Properties predicted by machine learning (not simulated directly)

Calculations on the Zn0.5625Mg0.4375Se0.0625Te0.9375/Hg0.3125Mg0.6875S0.125Te0.875 interface on a (110) Zn0.3125Mg0.6875Te substrate with ML-HSE06 + SOC (remark: this method failed a lab check) yield an electron barrier from the first layer into the second of -0.5 eV.

With ML-HSE06 + SOC, we obtain for the ZnSTe (Te fraction 0.9375)/CdMgSe (Cd fraction 0.5625) interface on a (001) Zn0.125Cd0.875Se substrate (remark: this method failed a lab check) an electron barrier from the first layer into the second of -0.9 eV.

Calculations on the InGaAs (In fraction 0.9375)/In0.1875Al0.0625Ga0.75As0.5Sb0.5 interface on a (001) AlAs0.25Sb0.75 substrate with ML-HSE06 + SOC (remark: this method failed a lab check) yield an electron barrier from the first layer into the second of 0.5 eV.

Calculations on the HgCdS (Hg fraction 0.0625)/In0.875Ga0.125As0.8125P0.1875 interface on a (001) Zn0.125Cd0.875Se substrate with ML-HSE06 + SOC (remark: this method failed a lab check) yield an electron barrier from the first layer into the second of -0.2 eV.

With ML-HSE06 + SOC, we obtain for the gallium arsenide/In0.5Ga0.5As0.125P0.875 interface on a (001) In0.125Ga0.875As substrate (remark: this method failed a lab check) an electron barrier from the first layer into the second of 0.1 eV.

Calculations on the InGaSb (In fraction 0.9375)/magnesium sulfide interface on a (001) InP substrate with ML-HSE06 + SOC (remark: this method failed a lab check) yield an electron barrier from the first layer into the second of 0.7 eV.

Calculations on the InGaAs (In fraction 0.25)/AlAsSb (Sb fraction 0.4375) interface on a (001) InAs substrate with ML-HSE06 + SOC (remark: this method failed a lab check) yield an electron barrier from the first layer into the second of 0.9 eV.

With ML-HSE06 + SOC, we obtain for the In0.0625Ga0.9375As0.25P0.75/AlAsP (P fraction 0.625) interface on a (001) GaAs substrate (remark: this method failed a lab check) an electron barrier from the first layer into the second of -0.4 eV.

With ML-HSE06 + SOC, we obtain for the GaPSb (Sb fraction 0.5)/Al0.5625Ga0.4375As0.9375Sb0.0625 interface on a (001) GaAs substrate (remark: this method failed a lab check) an electron barrier from the first layer into the second of 0.0 eV.

Calculations on the germanium/InAlP (In fraction 0.375) interface on a (001) GaAs substrate with ML-HSE06 + SOC (remark: this method failed a lab check) yield an electron barrier from the first layer into the second of 0.0 eV.

With ML-HSE06 + SOC, we obtain for the SiGe (Ge fraction 0.3125)/SiSn (Sn fraction 0.125) interface on a (001) Si substrate (remark: this method failed a lab check) an electron barrier from the first layer into the second of -0.1 eV.

With ML-HSE06 + SOC, we obtain for the SiGe (Ge fraction 0.75)/SiGe (Ge fraction 0.0625) interface on a (001) Ge substrate (remark: this method failed a lab check) an electron barrier from the first layer into the second of -0.7 eV.

With ML-HSE06 + SOC, we obtain for AlP0.375Sb0.625/In0.1875Al0.625Ga0.1875P on In0.375Al0.625As(001) (remark: this method failed a lab check) an electron barrier from the first layer into the second of -0.3 eV.

With ML-HSE06 + SOC, we obtain for Zn0.1875Mg0.8125S/InAs on GaAs(001) (remark: this method failed a lab check) an electron barrier from the first layer into the second of -1.1 eV.

With ML-HSE06 + SOC, we obtain for the gallium arsenide/MgSSe (Se fraction 0.125) interface on a (001) GaP substrate (remark: this method failed a lab check) an electron barrier from the first layer into the second of 0.2 eV.

With ML-HSE06 + SOC, we obtain for the In0.5625Al0.4375As0.875Sb0.125/ZnSTe (Te fraction 0.375) interface on a (001) Hg0.0625Cd0.9375S substrate (remark: this method failed a lab check) an electron barrier from the first layer into the second of 0.3 eV.

With ML-HSE06 + SOC, we obtain for Al0.9375Ga0.0625As/In0.8125Al0.1875P on In0.1875Ga0.8125As(001) (remark: this method failed a lab check) an electron barrier from the first layer into the second of -0.1 eV.

With ML-HSE06 + SOC, we obtain for the InAlAs (In fraction 0.1875)/aluminum arsenide interface on a (001) MgS substrate (remark: this method failed a lab check) an electron barrier from the first layer into the second of 0.0 eV.

Calculations on the InAlP (In fraction 0.125)/In0.1875Al0.8125As0.125P0.875 interface on a (110) Ge substrate with ML-HSE06 + SOC (remark: this method failed a lab check) yield an electron barrier from the first layer into the second of 0.1 eV.

Calculations on the Hg0.25Mg0.75S0.0625Se0.9375/In0.5Al0.4375Ga0.0625P0.8125As0.1875 interface on a (110) Zn0.1875Mg0.8125Se substrate with ML-HSE06 + SOC (remark: this method failed a lab check) yield an electron barrier from the first layer into the second of 0.4 eV.

Calculations on the gallium antimonide/In0.25Al0.4375Ga0.3125Sb interface on a (001) GaSb substrate with ML-HSE06 + SOC (remark: this method failed a lab check) yield an electron barrier from the first layer into the second of 0.3 eV.

Calculations on the MgHgSe (Mg fraction 0.4375)/AlGaSb (Al fraction 0.125) interface on a (001) InP substrate with ML-HSE06 + SOC (remark: this method failed a lab check) yield an electron barrier from the first layer into the second of 1.0 eV.

With ML-HSE06 + SOC, we obtain for In0.625Al0.375P/Zn0.25Cd0.125Mg0.625S0.875Te0.125 on GaAs(110) (remark: this method failed a lab check) an electron barrier from the first layer into the second of 0.0 eV.

With ML-HSE06 + SOC, we obtain for the In0.5625Ga0.4375P0.375Sb0.625/indium arsenide interface on a (001) AlSb substrate (remark: this method failed a lab check) an electron barrier from the first layer into the second of -0.5 eV.

Calculations on the InAsP (P fraction 0.4375)/InAlP (In fraction 0.625) interface on a (110) InP substrate with ML-HSE06 + SOC (remark: this method failed a lab check) yield an electron barrier from the first layer into the second of 0.6 eV.

Calculations on the In0.0625Al0.9375As0.3125Sb0.6875/GaPSb (Sb fraction 0.9375) interface on a (110) Ge substrate with ML-HSE06 + SOC (remark: this method failed a lab check) yield an electron barrier from the first layer into the second of 0.2 eV.

With ML-HSE06 + SOC, we obtain for the In0.5625Al0.4375As0.5625P0.4375/gallium arsenide interface on a (001) GaAs substrate (remark: this method failed a lab check) an electron barrier from the first layer into the second of -0.2 eV.

With ML-HSE06 + SOC, we obtain for the CdSTe (Te fraction 0.9375)/HgMgTe (Hg fraction 0.625) interface on a (001) CdTe substrate (remark: this method failed a lab check) an electron barrier from the first layer into the second of -0.3 eV.

Calculations on In0.375Ga0.625As0.8125P0.1875/Zn0.5Cd0.5S on GaAs(001) with ML-HSE06 + SOC (remark: this method failed a lab check) yield an electron barrier from the first layer into the second of 0.0 eV.

Calculations on the ZnCdSe (Zn fraction 0.3125)/Cd0.6875Mg0.3125S0.125Se0.875 interface on a (001) In0.75Al0.25As substrate with ML-HSE06 + SOC (remark: this method failed a lab check) yield an electron barrier from the first layer into the second of 0.2 eV.

Calculations on the InGaP (In fraction 0.5)/Al0.0625Ga0.9375As0.75Sb0.25 interface on a (001) GaAs substrate with ML-HSE06 + SOC (remark: this method failed a lab check) yield an electron barrier from the first layer into the second of -0.1 eV.

Calculations on Si0.75Ge0.25/In0.0625Al0.75Ga0.1875As0.5P0.5 on Ge(001) with ML-HSE06 + SOC (remark: this method failed a lab check) yield an electron barrier from the first layer into the second of 0.4 eV.